Estimates, from a fitted model

Table. ML-estimated thermal conductivity [W/(cm K)].
SrSiP₂, 0.056
BiPO₃, 0.0200
Li₂AgBiI₆, 0.00318
CuLiTe₂, 0.164
Sc₂BiS, 0.130
Gd₂Cd₃C₃O₁₂, 0.0216
MgGePAs, 0.097
InGe₀.₉₅Sn₀.₀₅Te₃, 0.0067